1. double-layer NbReS$_4$: ML-r2SCAN+rVV10 (remark: this method failed a lab check) separation work 0.354 J/m²
2. double-layer CaHCl: ML-r2SCAN+rVV10 (remark: this method failed a lab check) separation work 0.363 J/m²
3. bilayer NbAu2Te2: ML-r2SCAN+rVV10 (remark: this method failed a lab check) separation work 0.387 J/m²
4. double-layer NiI$_2$: ML-r2SCAN+rVV10 (remark: this method failed a lab check) separation work 0.228 J/m²
5. bilayer GeSnTe: ML-r2SCAN+rVV10 (remark: this method failed a lab check) separation work 0.318 J/m²
6. double-layer AlGeTe$_3$: ML-r2SCAN+rVV10 (remark: this method failed a lab check) separation work 0.249 J/m²
7. double-layer FeIn$_2$Te$_4$: ML-r2SCAN+rVV10 (remark: this method failed a lab check) separation work 0.264 J/m²
8. double-layer TcO$_3$F: ML-r2SCAN+rVV10 (remark: this method failed a lab check) separation work 0.277 J/m²
9. bilayer AgNiS4: ML-r2SCAN+rVV10 (remark: this method failed a lab check) separation work 0.503 J/m²
10. bilayer SrCl2O4: ML-r2SCAN+rVV10 (remark: this method failed a lab check) separation work 0.317 J/m²
11. double-layer TiTe$_5$: ML-r2SCAN+rVV10 (remark: this method failed a lab check) separation work 0.291 J/m²
12. bilayer SnSeS: ML-r2SCAN+rVV10 (remark: this method failed a lab check) separation work 0.250 J/m²
13. 2L-MoCuAs2S6: ML-r2SCAN+rVV10 (remark: this method failed a lab check) separation work 0.299 J/m²
14. double-layer VSe$_3$: ML-r2SCAN+rVV10 (remark: this method failed a lab check) separation work 0.369 J/m²
15. double-layer GeBi$_2$S$_4$: ML-r2SCAN+rVV10 (remark: this method failed a lab check) separation work 0.285 J/m²
16. double-layer V$_2$CuBr$_4$: ML-r2SCAN+rVV10 (remark: this method failed a lab check) separation work 0.230 J/m²
17. double-layer Sb$_2$Se$_3$: ML-r2SCAN+rVV10 (remark: this method failed a lab check) separation work 0.302 J/m²
18. double-layer TaNiTe$_3$: ML-r2SCAN+rVV10 (remark: this method failed a lab check) separation work 0.351 J/m²
19. double-layer CaCl$_2$O$_4$: ML-r2SCAN+rVV10 (remark: this method failed a lab check) separation work 0.309 J/m²
20. double-layer LiAsH$_2$O$_2$: ML-r2SCAN+rVV10 (remark: this method failed a lab check) separation work 0.193 J/m²
21. double-layer MnSe$_2$Cl$_2$: ML-r2SCAN+rVV10 (remark: this method failed a lab check) separation work 0.234 J/m²
22. 2L-ZnIn$_2$Te$_4$ (SG 186): ML-r2SCAN+rVV10 (remark: this method failed a lab check) separation work 0.282 J/m²
23. double-layer TaFeTe$_4$: ML-r2SCAN+rVV10 (remark: this method failed a lab check) separation work 0.360 J/m²
24. double-layer CrOBr: ML-r2SCAN+rVV10 (remark: this method failed a lab check) separation work 0.251 J/m²
25. double-layer NaW$_2$O$_2$Br$_6$: ML-r2SCAN+rVV10 (remark: this method failed a lab check) separation work 0.242 J/m²
26. bilayer BiPdTe3: ML-r2SCAN+rVV10 (remark: this method failed a lab check) separation work 0.510 J/m²
27. double-layer PbAs$_2$Te$_4$: ML-r2SCAN+rVV10 (remark: this method failed a lab check) separation work 0.342 J/m²
28. double-layer AsTeO$_4$(OF): ML-r2SCAN+rVV10 (remark: this method failed a lab check) separation work 0.448 J/m²
29. double-layer InPS$_4$: ML-r2SCAN+rVV10 (remark: this method failed a lab check) separation work 0.237 J/m²
30. bilayer Co2PI2: ML-r2SCAN+rVV10 (remark: this method failed a lab check) separation work 0.308 J/m²
31. bilayer GeS: ML-r2SCAN+rVV10 (remark: this method failed a lab check) separation work 0.461 J/m²
32. bilayer AlGeTe: ML-r2SCAN+rVV10 (remark: this method failed a lab check) separation work 0.241 J/m²